crystal, method, interface energy [J/m²]
Cu2Sb on CdS(0001), ML-r²SCAN, 0.39
"ZrTe3 on Si(111), with segregated Pt", ML-r²SCAN, 0.07
GaP(110) contacted by PdZn, ML-r²SCAN, 1.07
ZnSe(001) contacted by Yb, ML-r²SCAN, -4.03
HfSi2 on H-terminated diamond(110), ML-r²SCAN, 0.69
β-Ga2O3(100) contacted by HfB2, ML-r²SCAN, -1.23
3C-SiC(001) contacted by Zr5Si3, ML-r²SCAN, 1.99
c-BN(001) contacted by LaNi3, ML-r²SCAN, 3.04
ErSi on Ga2AsSb(001), ML-r²SCAN, -0.11
Pd2B on AlAs(110), ML-r²SCAN, 0.54
6H-SiC(0001) contacted by ErAs, ML-r²SCAN, 2.17
GaN(0001) contacted by YGa2, ML-r²SCAN, 1.10